Surrogate-model predictions

Q: What does ML-estimated HSE06 give for one Ni atom in an interstitial position paired with the Be-on-W substitution at nearest-neighbour distance in 2H-WSe2 (remark: shallow levels aren't counted)?
A: The transition level for -1/-2 relative to the VBM is 0.83 eV.